Rough figures, taken from calculations and perturbed at random

4H-SiC, O–O complex (O_C–O_i)
functional: approximate HSE06
trap level Et − Ev (2+/0): 0.31 eV

o-HfO2 (Pca21, orthorhombic), Sc–Y complex (Sc_Hf–Y_Hf)
functional: approximate HSE06
remark: the host may rearrange around Sc_Hf–Y_Hf(+1); a lower state of Sc_Hf–Y_Hf(+1) may be missing; the host may rearrange around Sc_Hf–Y_Hf(0)
trap level Et − Ev (+/0): 1.31 eV

alpha-Al2O3 (R-3c), interstitial Cu
functional: approximate HSE06
trap level Et − Ev (3+/2+): 0.94 eV

alpha-quartz SiO2, P–vacancy complex (P_Si–V_Si)
functional: approximate HSE06
remark: P_Si–v_Si(+1) may not be converged
trap level Et − Ev (+/0): 2.57 eV

wurtzite GaN (P63mc, hexagonal), Be–Mg complex (Be_Ga–Mg_Ga)
functional: approximate HSE06
remark: the host may rearrange around Be_Ga–Mg_Ga(+1)
trap level Et − Ev (+/-): 0.72 eV